Estimates for ideal, clean interfaces

compound, theory, remark, result
Pnma YScO3(110) on Pnma LaGaO3(110), surrogate r²SCAN+rVV10, -, work per unit area to separate the interface into two free surfaces 3.38 J/m2
film of Sr2Ta2O7(010) on BiFeO3(11-20), surrogate r²SCAN+rVV10, -, work per unit area to separate the interface into two free surfaces 1.35 J/m2
film of ScSb(100) on ThNi2(10-11), surrogate r²SCAN+rVV10, -, work per unit area to separate the interface into two free surfaces 1.8 J/m2
film of Pt5Se4(001) on AgSbF6(110), surrogate r²SCAN+rVV10, this method failed a lab check: work of separation, work per unit area to separate the interface into two free surfaces 0.35 J/m2
P63/mmc Ho(0001) on P-1 Fe3Al2Si3(001), surrogate r²SCAN+rVV10, this method failed a lab check: work of separation, work per unit area to separate the interface into two free surfaces 3.39 J/m2
film of Ta2C(10-10) on FeAs2(010), surrogate r²SCAN+rVV10, this method failed a lab check: work of separation, work per unit area to separate the interface into two free surfaces 3.73 J/m2
film of Zr3Te(101) on VB(001), surrogate r²SCAN+rVV10, -, work per unit area to separate the interface into two free surfaces 3.68 J/m2
P-3m1 PtTe2(0001) on Fd-3m MgCu2(110), surrogate r²SCAN+rVV10, -, work per unit area to separate the interface into two free surfaces 1.52 J/m2
film of Zn2SnO4(001) [spinel (100)] on Bi2GeO5(100), surrogate r²SCAN+rVV10, -, work per unit area to separate the interface into two free surfaces 1.51 J/m2
film of Cu3Ge(001) on Pm(0001), surrogate r²SCAN+rVV10, -, work per unit area to separate the interface into two free surfaces 2.78 J/m2
film of Nb5N6(10-10) on NiSb(10-10), surrogate r²SCAN+rVV10, -, work per unit area to separate the interface into two free surfaces 1.83 J/m2
film of Cu(100) on Ti3AlN(100), surrogate r²SCAN+rVV10, -, work per unit area to separate the interface into two free surfaces 3.06 J/m2
Zr(0001) on a Mg-terminated KMgF3(001) substrate, surrogate r²SCAN+rVV10, this method failed a lab check: a work of adhesion's change between two substrates, reversible work per unit area to separate the interface into two free surfaces 0.89 J/m2
film of TiCoSb(110) on LiZnN(110), surrogate r²SCAN+rVV10, -, work per unit area to separate the interface into two free surfaces 2.11 J/m2
C2/m TaAs2(20-1) on P6222 TaGe2(10-10), surrogate r²SCAN+rVV10, -, work per unit area to separate the interface into two free surfaces 2.3 J/m2
film of cubic TaN(100) on tetragonal HfO2(001), surrogate r²SCAN+rVV10, this method failed a lab check: work of separation, work per unit area to separate the interface into two free surfaces 2.17 J/m2